Surrogate-model predictions

tetragonal Y₂BiO₂(001) on a cubic CdF₂(110) substrate by ML-r2SCAN+rVV10 (remark: this method failed a lab check: work of separation) → work of separation 2.6 J/m²
hexagonal Tb(0001) on a cubic Nb(110) substrate by ML-r2SCAN+rVV10 → work of separation 3.1 J/m²
rhombohedral RbNdSe₂(0001) on a hexagonal Si₃N₄(101̄0) substrate by ML-r2SCAN+rVV10 → work of separation 0.8 J/m²
Pt₃Sn(111)/ZnF₂(110) interface by ML-r2SCAN+rVV10 (remark: this method failed a lab check: a work of adhesion's change between two substrates) → work of separation 0.8 J/m²